These calculated values have been blurred a little, so none is exact.

For vanadium migration by the interstitial mechanism in Al2O3 (C2/m, θ-phase, charge +3, unpaired electrons: 2), the approximate r2SCAN upper limit on E_mig for 3D diffusion is about 1.5 eV.
The value we adopt for the approximate r2SCAN upper limit on E_mig for 3D diffusion of Cu migration by the vacancy mechanism in ZnO (P63mc, wurtzite, on Zn's site, paired with a vacancy of Zn, charge -2, unpaired electrons: 1) is about 1.5 eV.
Density functional theory with approximate r2SCAN puts the upper limit on E_mig for 3D diffusion for Si diffusing interstitially in rhombohedral YOF (neutral charge state) (remark: In r2SCAN a form with the displaced host atom further from the guest, or the host further rearranged, lies up to 0.4 eV below the lowest compact form; In r2SCAN the search met a form with two or more host atoms on other elements' sites, 1.7 eV under the path's top) at 1.0 eV.
Our approximate r2SCAN estimate of the upper limit on E_mig for 3D diffusion for Ag diffusing interstitially in rutile TiO2 (2+ charge state, unpaired electrons: 1) (remark: The test that the top is a first-order saddle didn't settle) is 0.6 eV.
